Surrogate-model predictions for known or invented materials

crystal & space group & case & method & remark & result \\
\hline
a-Sb$_{35}$Se$_{27}$Te$_{38}$ & - & - & ML-r2SCAN with HSE06's shift & a learned potential made the glass; this method failed a lab check & predicted optical band gap (Tauc) 0.9 eV \\
GaAsSb (Sb fraction 0.75)/AlSb (substrate: In$_{0.25}$Al$_{0.75}$As(001)) & - & - & ML-HSE06 with spin–orbit coupling & this method failed a lab check & conduction band offset of AlSb with respect to GaAs$_{0.25}$Sb$_{0.75}$ -0.1 eV \\
Hf1 In5 Pt2 & Immm & - & ML-r²SCAN & - & shear modulus 32 GPa \\
Al$_{0.125}$Ga$_{0.875}$As$_{0.875}$P$_{0.125}$/GaAs (substrate: GaAs(001)) & - & - & ML-HSE06 with spin–orbit coupling & this method failed a lab check & conduction band offset of GaAs with respect to Al$_{0.125}$Ga$_{0.875}$As$_{0.875}$P$_{0.125}$ -0.1 eV \\
O6 Sc3 Zn1 & Cmc2$_1$ & (010) surface & ML-r²SCAN & - & E$_{surf}$ 1.0 J m-2 \\
Ag1 Au1 Pd1 Y1 & F$\bar{4}$3m & - & ML-r²SCAN & - & formation enthalpy -0.6 eV per atom \\
Cs2 Hg1 Si1 Te4 & C2 & - & ML-r²SCAN & - & ε$_∞$ (r2SCAN) 5.5 \\
a-Si$_{0.78}$Zr$_{0.22}$O$_x$N$_y$ (N/(N+O) = 0.33) & - & - & ML-r2SCAN+rVV10 & a learned potential made the glass & Young's modulus E 119 GPa \\
LiO(10$\bar{1}$0) grown on trigonal SiO$_2$(10$\bar{1}$0), fit 3 & - & - & ML-r2SCAN+rVV10 with HSE06 band edges & - & valence band offset of LiO with respect to SiO$_2$ 2.4 eV \\
Ca1 Ge2 O5 & P$\bar{1}$ & - & ML-r2SCAN, quasi-harmonic to first order & - & r2SCAN-calculated average linear thermal expansivity at T = 300 K 8 10⁻⁶/K \\
Ta4Zn4Sn & Imm2 & Sn and Ta on each other's sites, charge: 0 & ML-r²SCAN & - & E$_f$ (close antisite pair) 1.7 eV \\
a-ZrO$_2$ with a largely disordered Bi$_3$Hf metal gate, with 4.5 interfacial O atoms per nm² & - & - & ML-r²SCAN & a learned potential made the glass & work of separation W$_{sep}$ without relaxation 3.3 J m-2 \\